## Pt₃Sn (111) on baddeleyite-structured ZrO₂ (111)
ML-r2SCAN+rVV10 with HSE06 band edges results
Schottky barrier height for electrons: 1.8 eV

## Tl (0001) on YAlO₃ (100)
ML-r2SCAN+rVV10 with HSE06 band edges results
Schottky barrier height for electrons: 3.0 eV

## Ti(0001) on NaF(001) (rock salt structure)
ML-r2SCAN+rVV10 with HSE06 band edges results
Schottky barrier height for electrons: 1.8 eV

## Ta (110) on SrO (001)
ML-r2SCAN+rVV10 with HSE06 band edges results
Schottky barrier height for electrons: 0.6 eV

## W (110) on ZnF₂ (110)
ML-r2SCAN+rVV10 with HSE06 band edges results
Schottky barrier height for electrons: 1.7 eV

## CuAu (101) on Sr-terminated SrHfO₃ (101)
ML-r2SCAN+rVV10 with HSE06 band edges results
Schottky barrier height for electrons: 3.0 eV

## Li (110) on CaWO₄ (001)
ML-r2SCAN+rVV10 with HSE06 band edges results
Schottky barrier height for electrons: 0.6 eV

## TiN (001) on Sn-terminated SrSnO₃ (010)
ML-r2SCAN+rVV10 with HSE06 band edges results
Schottky barrier height for electrons: 0.0 eV

## W (110) on BaWO₄ (101)
ML-r2SCAN+rVV10 with HSE06 band edges results
Schottky barrier height for electrons: 1.7 eV

## Na (110) on bixbyite-structured In₂O₃ (110)
ML-r2SCAN+rVV10 with HSE06 band edges results
Schottky barrier height for electrons: -0.5 eV

## NiAl(110) on CaF2(111) (fluorite structure)
ML-r2SCAN+rVV10 with HSE06 band edges results
Schottky barrier height for electrons: 3.4 eV

## Y(0001) on YOF(0001) (rhombohedral oxyfluoride structure)
ML-r2SCAN+rVV10 with HSE06 band edges results
Schottky barrier height for electrons: 1.4 eV

## In (101) on corundum-structured Al₂O₃ (112̄0)
ML-r2SCAN+rVV10 with HSE06 band edges results
Schottky barrier height for electrons: 2.8 eV

## Ta (110) on ZnO (112̄0)
ML-r2SCAN+rVV10 with HSE06 band edges results
Schottky barrier height for electrons: -0.3 eV

## Ag (001) on CaZrO₃ (001)
ML-r2SCAN+rVV10 with HSE06 band edges results
Schottky barrier height for electrons: 2.0 eV

## Ta(110) on Li3PO4(110) (lithiophosphate structure)
ML-r2SCAN+rVV10 with HSE06 band edges results
Schottky barrier height for electrons: 3.6 eV

## Sn (100) on CaTiO₃ (100)
ML-r2SCAN+rVV10 with HSE06 band edges results
Schottky barrier height for electrons: 0.2 eV

## Tl (0001) on ScN (001)
ML-r2SCAN+rVV10 with HSE06 band edges results
Schottky barrier height for electrons: -0.2 eV

## AgMg (110) on LiNbO₃ (112̄0)
ML-r2SCAN+rVV10 with HSE06 band edges results
Schottky barrier height for electrons: 0.6 eV

## W(110) on Al2SiO5(101) (andalusite structure)
ML-r2SCAN+rVV10 with HSE06 band edges results
Schottky barrier height for electrons: 2.7 eV

## Sc (0001) on MgGa₂O₄ (001)
ML-r2SCAN+rVV10 with HSE06 band edges results
Schottky barrier height for electrons: 0.5 eV

## Ru(0001) on LiYF4(112) (scheelite structure)
ML-r2SCAN+rVV10 with HSE06 band edges results
Schottky barrier height for electrons: 4.2 eV

## Rh (111) on diamond-structured C (001)
ML-r2SCAN+rVV10 with HSE06 band edges results
Schottky barrier height for electrons: 4.5 eV

## CuPd (110) on TiO2-terminated SrTiO₃ (001)
ML-r2SCAN+rVV10 with HSE06 band edges results
Schottky barrier height for electrons: 0.5 eV

## Sb (0001) on diamond-structured C (110)
ML-r2SCAN+rVV10 with HSE06 band edges results
Schottky barrier height for electrons: 4.0 eV

## Ga (010) on MgWO₄ (1̄11)
ML-r2SCAN+rVV10 with HSE06 band edges results
Schottky barrier height for electrons: 0.7 eV

## Ga (010) on β-silicon nitride-structured Si₃N₄ (0001)
ML-r2SCAN+rVV10 with HSE06 band edges results
Schottky barrier height for electrons: 3.7 eV

## Pb(111) on Y2O3(110) (bixbyite structure)
ML-r2SCAN+rVV10 with HSE06 band edges results
Schottky barrier height for electrons: 2.4 eV

## Co (0001) on Li₂O (110)
ML-r2SCAN+rVV10 with HSE06 band edges results
Schottky barrier height for electrons: 3.5 eV

## Re(0001) on NaF(001) (rock salt structure)
ML-r2SCAN+rVV10 with HSE06 band edges results
Schottky barrier height for electrons: 4.2 eV

## Ir (111) on bixbyite-structured In₂O₃ (110)
ML-r2SCAN+rVV10 with HSE06 band edges results
Schottky barrier height for electrons: 0.1 eV

## Pt (001) on YF₃ (001)
ML-r2SCAN+rVV10 with HSE06 band edges results
Schottky barrier height for electrons: 5.4 eV